Output of a DFT surrogate

copper germanium selenide (010) covered by indium monoselenide (0001) (P63/mmc) / ML-r²SCAN+rVV10 (remark: this method failed a lab check) / work of separation: 0.20 J/m²
magnesium stannide (110) covered by strontium cyanamide (11-20) / ML-r²SCAN+rVV10 (remark: this method failed a lab check) / work of separation: 0.83 J/m²
zinc selenide (110) covered by thallium monoselenide (100) / ML-r²SCAN+rVV10 (remark: this method failed a lab check) / work of separation: 0.36 J/m²
LaRh2(111) covered by yttrium antimonide (100) / ML-r²SCAN+rVV10 (remark: this method failed a lab check) / work of separation: 1.83 J/m²
ruthenium monosilicide (110) covered by barium oxide (100) / ML-r²SCAN+rVV10 (remark: this method failed a lab check) / work of separation: 1.39 J/m²
niobium arsenide (001) covered by potassium aurate (010) / ML-r²SCAN+rVV10 (remark: this method failed a lab check) / work of separation: 1.52 J/m²
cubic zinc sulfide (110) covered by TaNi2(110) / ML-r²SCAN+rVV10 (remark: this method failed a lab check) / work of separation: 1.95 J/m²
FeNi3(111) covered by NbGa3(101) / ML-r²SCAN+rVV10 (remark: this method failed a lab check) / work of separation: 3.67 J/m²
MgBe2N2(0001) covered by iridium oxide (110) / ML-r²SCAN+rVV10 (remark: this method failed a lab check) / work of separation: 1.74 J/m²
zirconium nitride (100) covered by trinickel phosphide (110) / ML-r²SCAN+rVV10 (remark: this method failed a lab check) / work of separation: 2.49 J/m²
aluminum(100) covered by calcium magnesium nitride (0001) / ML-r²SCAN+rVV10 (remark: this method failed a lab check) / work of separation: 1.19 J/m²
I41/amd ScVO4(100) on Cm B4C(010) / ML-r²SCAN+rVV10 (remark: this method failed a lab check) / work of separation: 2.20 J/m²
C2/m Ni3Sn4(100) on Pcca BiGaO3(001) / ML-r²SCAN+rVV10 (remark: this method failed a lab check) / work of separation: 1.32 J/m²
PdP2O6(210) covered by SrN2O6(110) / ML-r²SCAN+rVV10 (remark: this method failed a lab check) / work of separation: 0.76 J/m²
potassium zinc fluoride (100) covered by LuIr2(110) / ML-r²SCAN+rVV10 (remark: this method failed a lab check) / work of separation: 2.21 J/m²
barium stannate (100) covered by copper gallium sulfide (101), fit 2 / ML-r²SCAN+rVV10 (remark: this method failed a lab check) / work of separation: 0.97 J/m²
I4/mmm VNi3(001) on F-43m ZnS(110) / ML-r²SCAN+rVV10 (remark: this method failed a lab check) / work of separation: 2.35 J/m²
Co2FeGa(100) covered by CuAu(001) / ML-r²SCAN+rVV10 (remark: this method failed a lab check) / work of separation: 4.33 J/m²
monoclinic hafnium oxide (10-1) covered by Ru5Si3(010) / ML-r²SCAN+rVV10 (remark: this method failed a lab check) / work of separation: 1.71 J/m²
Pm-3m ThTe(100) on Im-3m Nb(110) / ML-r²SCAN+rVV10 (remark: this method failed a lab check) / work of separation: 3.40 J/m²
beryllium telluride (110) covered by cubic hafnium oxide (111) / ML-r²SCAN+rVV10 (remark: this method failed a lab check) / work of separation: 0.85 J/m²
lanthanum dihydride (111) covered by scandium fluoride (100) / ML-r²SCAN+rVV10 (remark: this method failed a lab check) / work of separation: 1.22 J/m²
Fm-3m NiSi2(110) on R3m InGaZnO4(11-20) / ML-r²SCAN+rVV10 (remark: this method failed a lab check) / work of separation: 1.41 J/m²
aluminum nitride (10-10) covered by cesium chloride (110), fit 4 / ML-r²SCAN+rVV10 (remark: this method failed a lab check) / work of separation: 0.64 J/m²
I4/mmm Bi2O2Te(103) on Pm-3m Ti3AlN(100) / ML-r²SCAN+rVV10 (remark: this method failed a lab check) / work of separation: 2.49 J/m²
CaMg2Bi2(10-11) covered by cuprous oxide (110) / ML-r²SCAN+rVV10 (remark: this method failed a lab check) / work of separation: 1.63 J/m²
Im-3m Na(110) on I4/mcm W2B(101), fit 2 / ML-r²SCAN+rVV10 (remark: this method failed a lab check) / work of separation: 1.52 J/m²
Ba2ZnN2(101) covered by cadmium(0001), fit 2 / ML-r²SCAN+rVV10 (remark: this method failed a lab check) / work of separation: 0.88 J/m²
CaPdF6(01-12) covered by holmium(0001) / ML-r²SCAN+rVV10 (remark: this method failed a lab check) / work of separation: 6.96 J/m²
Si3Ge(110) [diamond structure (100)] covered by molybdenum diselenide (0001) / ML-r²SCAN+rVV10 (remark: this method failed a lab check) / work of separation: 0.50 J/m²
P4/nmm BiOCl(001) on R-3m BaSiF6(11-20), fit 2 / ML-r²SCAN+rVV10 (remark: this method failed a lab check) / work of separation: 0.22 J/m²
SrPd2(110) covered by La2BiO2(101) / ML-r²SCAN+rVV10 (remark: this method failed a lab check) / work of separation: 1.63 J/m²